These calculated values have been blurred a little, so none is exact

crystal, symmetry, case, theory, remark, result
cubic In2O3, -, Si_In-F_i pair, approximate HSE06, the host may rearrange around Si_In–F_i(+1); Si_In–F_i(0) is lower with its parts further apart; Si_In–F_i can rearrange into a lower defect, transition level above valence band (+1/0) 1.13 eV
monoclinic HfO2, -, complex of sulfur at an oxygen site and strontium on the hafnium site, approximate HSE06, S_O–Sr_Hf(+4) may not be converged; S_O(+8) may not be converged; the host may rearrange around Sr_Hf(+2), pair binding energy for a Fermi level at the host's own trapped hole's level 0.32 eV
β-Ga2O3, -, Li on the Ga site next to substitutional Li on the Ga sublattice, approximate HSE06, the host may rearrange around Li_Ga–Li_Ga(+1), +1/0 thermodynamic level (from VBM) 1.76 eV
SiC, F-43m, "Au interstitial [+1], 3C", approximate r2SCAN, -, hopping barrier for long-range diffusion (in all three dimensions) 1.64 eV
silicon, -, Bi occupying one Si site and Pt on the Si sublattice on neighbouring sites, approximate HSE06, -, location of ε(+1/0) above the valence band edge 1 eV
wurtzite GaN, -, C on N's site next to In on Ga's site, approximate HSE06, C_N–In_Ga(+5) may not be converged, +5/+3 charge-state transition energy above the VBM 0.23 eV
rhombohedral LaAlO3, -, N_O-H_i complex, approximate HSE06, the host may rearrange around N_O–H_i(+2), "energy lowering upon pairing, N_O(+1) + H_i(+1) → N_O–H_i(+2) 1.09 eV"
α-quartz SiO2, -, "complex of a Mg atom occupying a Si site and an extra, interstitial K atom", approximate HSE06, -, Fermi-level-dependent binding energy at mid-gap 2.65 eV